Surrogate-model predictions

- copper indium sulfide (110)/InGaP2(112) [zincblende (110)] interface: ML-predicted r²SCAN+rVV10 interfacial work of separation 1.51 J m-2
- diiridium phosphide (111)/aluminum(111) interface: ML-predicted r²SCAN+rVV10 interfacial work of separation 3.73 J m-2
- Co2MnSn(100)/Li2AgSb(100) interface: ML-predicted r²SCAN+rVV10 (remark: this method failed a lab check: work of separation) interfacial work of separation 2.27 J m-2
- lanthanum monosulfide (100)/LiAlGe(110) interface: ML-predicted r²SCAN+rVV10 (remark: this method failed a lab check: work of separation) interfacial work of separation 1.16 J m-2
- tantalum monoboride (001)/Y3Ge4(001) interface: ML-predicted r²SCAN+rVV10 interfacial work of separation 2.77 J m-2
- hafnium monosilicide (210)/dinickel germanide (100) interface: ML-predicted r²SCAN+rVV10 interfacial work of separation 2.89 J m-2
- Nb5Te4(100)/zinc germanium nitride (010) interface: ML-predicted r²SCAN+rVV10 (remark: this method failed a lab check: work of separation) interfacial work of separation 0.38 J m-2
- I4/mmm Hf3Te2(001) on P4/mmm TiAl(101): ML-predicted r²SCAN+rVV10 interfacial work of separation 1.01 J m-2